Estimates, from a fitted model

For each compound: ML-estimated formation enthalpy [eV/atom]; ML-estimated average atomic volume [Å³]
PaIr5 | -0.57 16.26
Pna21 ThVP2H2O8 | -2.5 11.99
BaThF6 | -4.3 15.33
U0.54Mn2.46O6 | -2.3 10.79
NpZn2 | -0.27 19.42
K8Th3TeI24 | -1.4 43.8
UFeP3 | -0.8 16.00
Pu3OsO8 | -2.8 13.25
PaTe2 | -1.1 30.2
BaNa4PuRuO9 | -2.2 14.10
ThAs4 | -0.70 22.9
strontium plutonate (SrPuO3) | -3.4 15.48